According to an ML model of a dielectric-dependent hybrid+SOC, the β-AlGaO3/β-Ga1.5In0.5O3 interface on β-Ga2O3(010) (remark: this method failed a lab check) has a valence band offset (first layer relative to the second layer) of -0.05 eV.

According to ML-r2SCAN, La4YIr (I4/m) has an estimated band gap of 0.00 eV.

At the ML-r2SCAN+rVV10 with HSE06 band edges level, the LiCl(100) (Fm-3m)/InN(11-20) (P6_3mc) heterojunction shows a valence band offset (film relative to the substrate) of -2.08 eV.

At the ML-r2SCAN with HSE06 band edges level, a Br substitutional on O in O4ScV (Cmcm) (remark: further charges may be stable) shows a transition level ε(+1/0) measured from the VBM of 3.20 eV.

At the ML-HSE06 level, Ca5Ta4O15 (P-3m1) shows a static dielectric constant κ of 53.2.

At the ML-r2SCAN level, Ag2Al5La (Immm) shows an estimated band gap of 0.00 eV.

According to ML-r2SCAN with HSE06 band edges, PdPb2 on c-BN(110) (remark: this method failed a lab check) has an electron injection barrier of 2.00 eV.

At the ML-r2SCAN level, the (112) surface of C14H13N3O7 (P-1) shows an E_vac − E_VBM of 6.01 eV.

At the ML model of the study of a defect (r2SCAN, against HSE06's band edges, with one trapped carrier's self-interaction removed) level, Cr on Si's site in SiO2 (Ibam) (remark: further charges may be stable) shows a formation energy of the defect with the Fermi level at mid-gap, under growth conditions that favour it of 1.51 eV.

According to ML-r2SCAN with HSE06 band edges, the TaSi2/ZnO(0001) interface (remark: this method failed a lab check) has an electron injection barrier of -0.73 eV.

According to ML-r2SCAN+rVV10, amorphous titanium-germanium-antimony-sulfur (41 at.% Ti, 37 at.% Ge, 15 at.% Sb and 7 at.% S) (remark: a learned potential made the glass) has a mass density (ρ) of 5.54 g/cm³.

At the ML-r2SCAN+U level, GdO3Ti (Cmcm) shows a shear modulus of 75 GPa.